ordered Cd₀.₂Zn₀.₈S (P3m1, #156) was studied in ML-r2SCAN, where its effective mass of holes equals 1.23 mₑ.
Within ML-r2SCAN, C₁₃H₁₁BrO₅ (P1̄, #2) is found to have an effective mass of holes of 8.5 mₑ.
BaAg2SiSe3S (P1) was studied in ML-r²SCAN+rVV10, where its effective mass of holes equals 0.40 mₑ.
Within ML-r²SCAN+U, CoSc₂HfO₆ (Ibca, #73) is found to have an effective mass of holes of 11.2 mₑ.
Within ML-r2SCAN, Ca₉Mg₂CdO₁₂ (Pm, #6) is found to have an effective mass of holes of 2.12 mₑ.
Na₃Mg₂SbS₆ (C2/m, #12) was studied in ML-r2SCAN, where its effective mass of holes equals 1.53 mₑ.
Within ML-r²SCAN+rVV10, CsKRbGdCl6 (P-1) is found to have an effective mass of holes of 11.7 mₑ.
La5Al3Ti3O18 (P-1) was studied in ML-r2SCAN, where its effective mass of holes equals 2.99 mₑ.
Within ML-r2SCAN, YSc₂ReO₈ (Cmmm, #65) is found to have an effective mass of holes of 2.23 mₑ.
MgS₂O₆F₂ (P3̄, #147) was studied in ML-r²SCAN+rVV10, where its effective mass of holes equals 7.5 mₑ.
Cs₂Mg₃SiTe₆Se₃ (P2₁, #4) was studied in ML-r2SCAN, where its effective mass of holes equals 2.05 mₑ.
Within ML-r2SCAN, Ca₄BiO(CO₃)₃ (Cm, #8) is found to have an effective mass of holes of 5.4 mₑ.